In place of calculations or measurements, all entries below give a machine-learned model's estimate of what the named method would yield. Some random noise has been added.

The surrogate HSE06 data give the complex binding energy (sum of the two neutral formation energies minus that of the neutral pair) for the first-neighbour pair formed by C occupying one Si site and substitutional Sr on the Si site in ZrSiO4 (I41/amd) as 0.26 eV.
Method: surrogate HSE06; property: complex binding energy (sum of the two neutral formation energies minus that of the neutral pair); structure: the Mo_N substitutional defect and one Cl atom in place of a host O atom side by side in Si2N2O (Cmc21); value: about 3.9 eV.
As for Bi at a site normally held by P in the first coordination shell of substitutional vanadium on the In site in InP (F-43m) (remark: all defects neutral), the pair binding energy with surrogate HSE06 comes out at 0.6 eV.
In this work, the binding energy (drop in energy from two distant neutral defects to one neutral pair) for CdTe (F-43m) with Zn at an interstitial site sitting right next to interstitial Mn at the surrogate HSE06 level is about 1.5 eV.
The surrogate HSE06 value of the neutral-state binding energy for the Bi_Se substitutional defect and Cl occupying one Se site side by side in monolayer WSe2 is 1.70 eV.
